Estimated by a model fitted to DFT

compound & functional & work per unit area to separate the interface into two free surfaces [J m⁻²] \\
\hline
I4/mcm TiSb2(110) on Fm-3m TiC(100) & ML-r²SCAN+rVV10 & 1.61 \\